Machine-learning estimates, not calculations

We ran ML-HSE06 on Na at an interstitial site paired with interstitial C in 4H-SiC (P63mc) and found that its E_bind for Fermi energy at the valence band edge (positive means attraction) is -0.74 eV.
When Cr at an interstitial site paired with a Hf substitutional in diamond cubic Si is calculated with estimated HSE06, the E_bind for Fermi energy at the valence band edge (positive means attraction) is 0.31 eV.
We ran surrogate HSE06 on Li substituting for Zr paired with Cl substituting for O in monoclinic ZrO2 and found that its E_bind for Fermi energy at mid-gap (positive means attraction) is 2.11 eV.
When La substituting for Al paired with Fe substituting for Al in wurtzite AlN is calculated with ML-predicted HSE06, the E_bind for Fermi energy at mid-gap (positive means attraction) is 0.2 eV.
When H at an interstitial site paired with Si substituting for O in o-HfO2 (Pca21) is calculated with ML-HSE06, the E_bind for Si_O[−2] + H_i[+1] -> (Si_O–H_i)[−1] (positive means attraction) is 1.59 eV.
When P substituting for Ga paired with Ca substituting for Ga in wurtzite GaN (P63mc) is calculated with ML-HSE06, the E_bind for Fermi energy at the conduction band edge (positive means attraction) is 0.94 eV.
We ran estimated HSE06 on S on O's site next to interstitial O in HfZrO4 (Pc) (an ordered alloy) and found that its E_bind for Fermi energy at the conduction band edge (positive means attraction) is 0.52 eV.
We ran ML-HSE06 on Ca on Al's site next to interstitial vanadium (V, which isn't a vacancy) in alpha-Al2O3 (R-3c) and found that its E_bind for Ca_Al[−1] + vanadium_i[+2] -> (Ca_Al–vanadium_i)[+1] (positive means attraction) is 1.16 eV.
When Li at an interstitial site paired with a Ru substitutional in Ge-I is calculated with estimated HSE06, the E_bind for Fermi energy at the conduction band edge (positive means attraction) is 0.31 eV.
When Mg on Ga's site next to Re on Ga's site in zinc-blende GaAs (F-43m) is calculated with ML-estimated HSE06, the E_bind for Mg_Ga[−1] + Re_Ga[+2] -> (Mg_Ga–Re_Ga)[+1] (positive means attraction) is 0.55 eV.
When C at an interstitial site paired with Ge substituting for Si in alpha-quartz SiO2 is calculated with surrogate HSE06, the E_bind for Ge_Si[0] + C_i[+1] -> (Ge_Si–C_i)[+1] (positive means attraction) is 0.28 eV.